Machine-learning estimates, not calculations

monoclinic hafnium(IV) oxide (P2_1/c, No. 14), nitrogen-nitrogen pair (N_i–N_i) | ML-estimated HSE06 hybrid DFT | binding energy (positive if they attract) (N_i(-3) + N_i(-3) → N_i–N_i(-6)): -1.05 eV